# Predictions of a model fitted to DFT for possibly hypothetical materials

Ba2 O6 Pa1 Y1 in #12 / ML-r²SCAN / hole eff. mass 1.77 m_0
Be1 F6 Lu1 Tl1 in #11 / ML-r²SCAN / hole eff. mass 4.0 m_0
H4 Mn1 Sr1 in #140 / ML-r²SCAN+U / hole eff. mass 6.8 m_0
Cd6 Ge4 Mg1 O16 Zn1 in #2 / ML-r²SCAN / hole eff. mass 4.9 m_0
Cs4Bi2Se5 in Cm / ML-r²SCAN+rVV10 / hole eff. mass 4.2 m_0
HgRuBr2F4 in C2/m / ML-r²SCAN+rVV10 / hole eff. mass 4.4 m_0
At1 Ca2 K1 O6 in #146 / ML-r²SCAN / hole eff. mass 13.5 m_0
In5 Na2 Te16 Tm5 in #121 / ML-r²SCAN+rVV10 / hole eff. mass 0.76 m_0
Cs1 F8 Ga2 Mo1 in #2 / ML-r²SCAN+U / hole eff. mass 4.9 m_0
Ge4 K2 O9 in #176 / ML-r²SCAN / hole eff. mass 4.0 m_0
Mo1 Na1 O8 Te2 in #147 / ML-r²SCAN+U / hole eff. mass 6.1 m_0
Cr1 Mo2 O8 Zn2 in #15 / ML-r²SCAN+U / hole eff. mass 7.1 m_0